Output of a DFT surrogate for materials that may not exist.

Ni3B on top of GaN (0001) by ML-r²SCAN with HSE06 band edges (remark: this method failed a lab check) => n-type barrier height 1.3 eV
EuSi2 on top of AlGaSb2 (001) by ML-r²SCAN with HSE06 band edges (remark: this method failed a lab check) => n-type barrier height 0.4 eV
Re on top of Si (111), with Se segregation by ML-r²SCAN with HSE06 band edges (remark: this method failed a lab check) => n-type barrier height 0.4 eV
NbNi3 on top of α-Ga2O3 (0001) by ML-r²SCAN with HSE06 band edges (remark: this method failed a lab check) => n-type barrier height 0.7 eV
VPd2 on AlGaN2(000-1) by ML-r²SCAN with HSE06 band edges (remark: this method failed a lab check) => n-type barrier height 2.2 eV
NiAs2 on Si(111) by ML-r²SCAN with HSE06 band edges (remark: this method failed a lab check) => n-type barrier height 0.6 eV
Ag3In on top of H-terminated diamond (001) by ML-r²SCAN with HSE06 band edges (remark: this method failed a lab check) => n-type barrier height 4.9 eV
Cr3Ga on c-BN(001) by ML-r²SCAN with HSE06 band edges (remark: this method failed a lab check) => n-type barrier height 3.2 eV